These calculated values have been blurred a little, so none is exact

approximate HSE06 predicts that N on O's site next to Y on Al's site in alpha-Al2O3 [R-3c] has an E<sub>b</sub> ((N<sub>O</sub>-Y<sub>Al</sub>)<sup>•</sup> from N<sub>O</sub><sup>•</sup> + Y<sub>Al</sub><sup>×</sup>, positive means attraction) of 0.95 eV.